Machine-learning estimates, not calculations

estimated HSE06 predicts that a complex of nitrogen at a phosphorus site and zirconium at an indium site in zinc-blende InP has a complex binding energy with E_F at the valence band's top of 0.06 eV.
surrogate HSE06 predicts that Al on the Ge sublattice immediately neighbouring Zn on the Ge sublattice in α-Ge has a binding energy for E_F pinned at the valence band's top of -0.13 eV.
ML-estimated HSE06 predicts that a complex of Mo replacing a Hf atom and substitutional Sn on the Hf sublattice in polar orthorhombic HfO2 has a pair binding energy at total charge -3 of -0.12 eV.
ML-estimated HSE06 predicts that a nearest-neighbor pair of the Ga vacancy and a Fe atom occupying a Ga site in zinc-blende GaSb [F-43m] has a binding energy (positive if they attract) (Fe_Ga(-1) + v_Ga(-1) + h⁺ → Fe_Ga–v_Ga(-1)) of 0.15 eV.
estimated HSE gives a pair made of interstitial S and the vanadium interstitial in 2H-MoS₂ a binding energy for neutral defects (isolated defects minus complex) of 1.77 eV.
ML-HSE06 gives Cl on the O sublattice with the Li_Al substitutional defect as its nearest neighbour in sapphire (Al2O3) a binding energy, neutral complex from neutral partners of 8.57 eV.
ML-predicted HSE06 gives Sn on the Si sublattice with Re substituting for Si as its nearest neighbour in β-Si3N4 a charge-conserving binding energy for Re_Si(0) + Sn_Si(-2) → Re_Si–Sn_Si(-2) of 0.65 eV.
ML-HSE06 gives Ga on N's site next to Ge on Ga's site in wurtzite GaN a binding energy associated with Ga_N(+2) + Ge_Ga(+1) → Ga_N–Ge_Ga(+3) of -0.54 eV.
ML-estimated HSE06 gives the Si vacancy and H at an interstitial site on neighbouring sites in α-quartz SiO2 a binding energy associated with v_Si(-3) + H_i(+1) → v_Si–H_i(-2) of 5.19 eV.
surrogate HSE06 predicts that a single Hf atom replacing Ga directly beside an extra Li atom between lattice sites in zinc-blende GaAs has a fixed-charge binding energy (q = 0) of -0.01 eV.
ML-estimated HSE06 gives the Zn_Si-N_i pair in diamond cubic Si [Fd-3m] a binding energy for E_F pinned at mid-gap of 1.57 eV.
ML-predicted HSE06 gives Be replacing a Cd atom next to a Fe_i interstitial in zinc-blende CdTe a charge-conserving binding energy for Be_Cd(0) + Fe_i(0) → Be_Cd–Fe_i(0) of 0.11 eV.
estimated HSE06 gives substitutional N on the O site paired with substitutional Nb on the Ga site at nearest-neighbour distance in β-Ga2O3 a binding energy of the 0 complex of 0.65 eV.
ML-HSE06 predicts that a nearest-neighbor pair of a missing gallium atom and titanium at an indium site in InGaZnO4 [P2/m] (an ordered alloy) has a binding energy (positive if they attract) (Ti_In(+1) + v_Ga(0) + h⁺ → Ti_In–v_Ga(+2)) of 0.27 eV.
estimated HSE06 gives a single C interstitial and Ni occupying one Si site on neighbouring sites in 4H-SiC a fixed-charge binding energy for Ni_Si(-2) + C_i(0) → Ni_Si–C_i(-2) of 1.65 eV.
surrogate HSE06 predicts that the F_O substitutional defect next to Be occupying one Ce site in fluorite CeO2 has a binding energy (positive if they attract) (Be_Ce(0) + F_O(+1) → Be_Ce–F_O(+1)) of 0.54 eV.